Output of a DFT surrogate for materials that may not exist.

At the ML-DFT-r2SCAN level, Sr2GaS3 (C2/m) shows a Pugh ratio (K/G) of 1.86.
According to ML-DFT-r2SCAN, Hf3Ir2Si3 (P-62m) has a Pugh ratio (K/G) of 2.13.
At the ML-DFT-r2SCAN level, TiPt4Zn2Ga (P4/mmm) shows a Pugh ratio (K/G) of 3.00.
At the ML-r2SCAN+rVV10 level, La12Y2SnTe2S16 (Fm-3m) shows a Pugh ratio (K/G) of 2.04.
According to ML-DFT-r2SCAN, Zr10AlZnIn6 (R-3m) has a Pugh ratio (K/G) of 2.16.
At the ML-DFT-r2SCAN level, Sc2MgCo4Ga (P4/mmm) shows a Pugh ratio (K/G) of 1.44.
At the ML-DFT-r2SCAN level, Ra4CaF10 (I4/m) shows a Pugh ratio (K/G) of 2.56.
According to ML-r2SCAN+U, Ra4MnZnF12 (P-1) has a Pugh ratio (K/G) of 2.55.
According to ML-DFT-r2SCAN, Pd2Al5 (R-3m) has a Pugh ratio (K/G) of 2.39.
According to ML-DFT-r2SCAN, Ca3CuSbO6 (C2/c) has a Pugh ratio (K/G) of 2.23.
At the ML-DFT-r2SCAN level, Hf3Al2V6Cu4 (R-3m) shows a Pugh ratio (K/G) of 2.01.
According to ML-DFT-r2SCAN, SnNiRuGa (F-43m) has a Pugh ratio (K/G) of 5.03.
According to ML-DFT-r2SCAN, LaRh5Ge2 (Immm) has a Pugh ratio (K/G) of 2.90.
At the ML-r2SCAN+U level, CoZn2Ge3(PO4)6 (P1) shows a Pugh ratio (K/G) of 2.00.
According to ML-DFT-r2SCAN, Ca2ScNi3As4 (P-4m2) has a Pugh ratio (K/G) of 2.33.
According to ML-r2SCAN+U, Sr2NiTeO6 (I4/m) has a Pugh ratio (K/G) of 2.39.
According to ML-DFT-r2SCAN, ZrTi5N4 (C2/m) has a Pugh ratio (K/G) of 1.75.
According to ML-r2SCAN+rVV10, Ti11H12O2S2 (P21) has a Pugh ratio (K/G) of 1.93.
At the ML-DFT-r2SCAN level, BaHf6C6N2 (P3m1) shows a Pugh ratio (K/G) of 1.53.
According to ML-DFT-r2SCAN, Cu3Ga (P6_3/mmc) has a Pugh ratio (K/G) of 3.00.
According to ML-DFT-r2SCAN, Ti3Cu5 (Cmmm) has a Pugh ratio (K/G) of 2.82.
According to ML-DFT-r2SCAN, Hf2MoNb (P4/mmm) has a Pugh ratio (K/G) of 4.50.
At the ML-DFT-r2SCAN level, Na3Sn3PtAu2 (Imm2) shows a Pugh ratio (K/G) of 2.77.
At the ML-DFT-r2SCAN level, Ti5HfN6 (C2/m) shows a Pugh ratio (K/G) of 1.53.
At the ML-DFT-r2SCAN level, Ti2Ru3P2 (R3m) shows a Pugh ratio (K/G) of 2.28.
According to ML-r2SCAN+rVV10, C8H8B2F4 (P2_1/c) has a Pugh ratio (K/G) of 2.36.
At the ML-r2SCAN+U level, Li2MnOsO6 (P2_1/c) shows a Pugh ratio (K/G) of 1.61.
At the ML-r2SCAN+rVV10 level, YPt4Bi12 (Im-3) shows a Pugh ratio (K/G) of 4.20.
At the ML-DFT-r2SCAN level, Zr6Fe4Hg6Pt2Au3 (Pmc2_1) shows a Pugh ratio (K/G) of 2.94.
At the ML-DFT-r2SCAN level, YSn (Fd-3m) shows a Pugh ratio (K/G) of 2.63.
According to ML-DFT-r2SCAN, Rb9Y4Ta7TiO30 (Amm2) has a Pugh ratio (K/G) of 1.81.
According to ML-DFT-r2SCAN, HoRhSe (Pnma) has a Pugh ratio (K/G) of 2.56.